ML estimates for possibly hypothetical materials (not simulated directly).

With ML-HSE06, we obtain for a S antisite on the Cd site (S_{Cd}) in MgCdS2 (space group I-42d, tetragonal) (remark: further charges may be stable) a (+/0) CTL above the VBM of 0.9 eV.
With ML-r2SCAN, we obtain for 55BaO-45ZrO2 glass (mol%) (remark: a learned potential made the glass) an εs of 17.